MgBeTe2 (R32); ML-r2SCAN with spin–orbit coupling; valence spin splitting: 5.7 meV
NdNb(PO₄)₂(SO₄) (Imm2); ML-r2SCAN with spin–orbit coupling; valence spin splitting: 0.1 meV
BaRh2Ga3 (Cmcm); ML-r2SCAN; resistivity times mean free path along best axis: 18 ×10⁻¹⁶ Ω m²
hexagonal Cd (0001) on orthorhombic SnS (100); ML-r2SCAN+rVV10; shortest distance across: 3.0 Å
La₃SbO₇ (Cmcm); ML-r2SCAN; predicted gap slope with log volume: -4.7 eV
Ba₂Ag₂Te₃ (R3̄m); ML-HSE06; predicted band gap with spin-orbit coupling: 1.8 eV
YSc₂Rh₄Zn (R3̄m); ML-r2SCAN; Poisson ratio: 0.34
K11TiH6Br3Cl6 (P21/c), at 300 K; ML-r2SCAN+rVV10; tunnelling percent of conductivity: 37
Y₄Co₅Cu₆Pt (P4/mmm); ML-r2SCAN; Debye temperature: 308 K
LiTl₄I₅ (I4/m); ML-r2SCAN+rVV10; cohesive energy with spin-orbit coupling: 2.2 eV/atom
ScTiNi4 (F-43m); ML-r2SCAN; interband ε2 (0.75 eV): 75
Ni₄CoGa (Cmmm); ML-r2SCAN; density: 9 g/cm³
NaLiSnPbO3 (Imm2); ML-r2SCAN; vibrational free energy (200 K): 33 meV/atom
BaCoTl₃ (I4mm); ML-r2SCAN; plasmonic quality −ε1/ε2 at 633 nm: 0.2
Tm2PdSi3 (P6/mmm); ML-r2SCAN; rms Fermi velocity: 5.3 ×10⁵ m/s
Zr₂Ge₂TeSe (P4mm); ML-r2SCAN; elastic constant (C44): 44 GPa
BaCrSeO₆ (C2), evaluated at temperature T = 300 K; ML-r2SCAN; median speed (heat carriers): 2.8 km/s
TlAg₃Te₃ (R3̄); ML-r2SCAN; Young's modulus: 26 GPa
La₂MgBi₉ (P4/mmm); ML-r2SCAN; interband ε2 (0.75 eV): 72
Hf₂AlSn (P2₁/m); ML-r2SCAN; transverse sound speed: 2.3 km/s
Ag₂AlGaS₄ (P1); ML-r2SCAN; largest longitudinal g: 83 mV m/N
Ba2Tl2Cu2Ti2O11 (P4/mmm); ML-r2SCAN; hole mass (in the ab plane): 0.6 m_e
Mn(SO2)2(PF6)2 (Fdd2); ML-r2SCAN+U and HSE06; ionic permittivity: 2.1
SrLaZnGa (F4̄3m); ML-r2SCAN; mean sound speed: 2.5 km/s